Machine-learning estimates, not calculations

1. 2H-WS₂ (P6₃/mmc), (Sr_W + Ta_W) complex: ML-HSE06 binding energy (positive if they attract) (Sr_W(-2) + Ta_W(-1) → Sr_W–Ta_W(-3)) -1.03 eV
2. monoclinic ZrO2 (P21/c), In on Zr's site next to interstitial Be: ML-HSE06 binding energy (positive if they attract) (Fermi level at the conduction band's bottom) 0.07 eV
3. monoclinic HfO₂, (C_Hf + Sn_Hf) complex: estimated HSE06 binding energy (positive if they attract) (C_Hf(+2) + Sn_Hf(0) → C_Hf–Sn_Hf(+2)) 0.5 eV
4. AlN, (Li_Al + Sr_Al) complex: surrogate HSE06 (remark: shallow levels aren't counted) transition level above valence band (-2/-3) 2.83 eV
5. θ-Al₂O₃ (C2/m), (Al_O + Cu_Al) complex: ML-HSE06 (remark: shallow levels aren't counted) transition level above valence band (+5/+4) 0.56 eV
6. Si, (O_Si + Crᵢ) complex: ML-HSE06 (remark: shallow levels aren't counted) transition level above valence band (+1/0) 0.33 eV
7. ZnGaInO₄ (P2/m), (Sb_Zn + Zr_In) complex, ordered alloy structure: estimated HSE06 binding energy (positive if they attract) (Sb_Zn(+1) + Zr_In(+1) → Sb_Zn–Zr_In(+2)) -0.14 eV
8. GaAs (F-43m), Zr migration by the interstitial mechanism, zinc-blende, charge 0: ML-predicted r²SCAN migration barrier 1.62 eV
9. MgO, (Sr_Mg + Kᵢ) complex: ML-HSE06 binding energy (positive if they attract) (Sr_Mg(0) + K_i(+1) → Sr_Mg–K_i(+1)) 0.02 eV
10. 4H-SiC (P63mc), Ti on C's site next to interstitial F: ML-predicted HSE06 (remark: shallow levels aren't counted) transition level above valence band (+2/+1) 0.51 eV
11. bulk 2H-MoS₂, migration of the hydrogen interstitial, +1 charge state: estimated HSE06 migration barrier 0.58 eV
12. CdTe, (As_Te + Sr_Cd) complex: ML-predicted HSE06 binding energy (positive if they attract) (As_Te(+1) + Sr_Cd(0) → As_Te–Sr_Cd(+1)) 0.38 eV
13. bcc Ta, diffusion of tantalum-site beryllium via tantalum vacancies: estimated r²SCAN migration barrier 0.95 eV
14. Cu2O (Pn-3m), Pt migration by the interstitial mechanism, cuprite, charge 0: ML-predicted r²SCAN migration barrier 0.83 eV
15. zinc-blende SiGe, (C_Si + Cd_Ge) complex, ordered alloy structure: ML-predicted HSE06 (remark: shallow levels aren't counted) transition level above valence band (0/-1) 0.24 eV
16. ordered ferroelectric ZrHfO₄, migration of the nitrogen interstitial, +5 charge state: surrogate r²SCAN migration barrier 1.23 eV
17. alpha-quartz SiO₂ (P3₂21), (Hf_Si + Zn_Si) complex: ML-estimated HSE06 (remark: shallow levels aren't counted) transition level above valence band (+1/0) 0.12 eV
18. rutile SnO₂, migration of the iron interstitial, +3 charge state: ML-predicted r²SCAN migration barrier 0.76 eV
19. cubic BAs (F-43m), As on B's site next to interstitial Mn: ML-estimated HSE06 (remark: shallow levels aren't counted) transition level above valence band (+1/0) 1.33 eV
20. GaN, migration of the tantalum interstitial, +4 charge state: ML-estimated r²SCAN migration barrier 1.53 eV
21. ZnO, (Feᵢ + Hᵢ) complex: estimated HSE06 (remark: shallow levels aren't counted) transition level below conduction band (+3/+2) 1.69 eV
22. monoclinic Ga₂O₃, (La_Ga + Naᵢ) complex: ML-predicted HSE06 binding energy (positive if they attract) (La_Ga(0) + Na_i(+1) → La_Ga–Na_i(+1)) 0.14 eV
23. ZnTe, (In_Zn + Re_Zn) complex: ML-HSE06 binding energy (positive if they attract) (In_Zn(+1) + Re_Zn(0) → In_Zn–Re_Zn(+1)) 0.12 eV
24. ZrSiO4 (I41/amd), Sn migration by the interstitial mechanism, zircon-type, charge +2: estimated r²SCAN migration barrier 0.52 eV